Source of all values: a machine-learned model estimating the named method's output, not calculations or measurements. Some random noise has been added.

System: the In_Si–Hf_i center in 3C-SiC (F-43m); functional: estimated HSE06; complex binding energy (neutral pair from neutral constituents, energy released on pairing): 3.0 eV.
The estimated r2SCAN number for the impurity-modified work of separation of RuO2(110) coated with Au(111), with a sheet density of 4.3e14 O atoms per cm² at the boundary (remark: not checked against measurements) is 0.8 J/m2.
With estimated HSE06, the total complex binding energy (summed formation energies of the neutral constituents minus that of the neutral cluster) for a cluster of two S and one Mg substituted next to a vacancy in diamond-cubic Ge (Fd-3m) is 6.48 eV.
The binding energy of the complex for neutral pair from neutral constituents (positive means attraction) obtained with estimated HSE06 for a defect pair of a F atom occupying an O lattice site and interstitial Fe in bromellite (beryllia) is 0.0 eV.
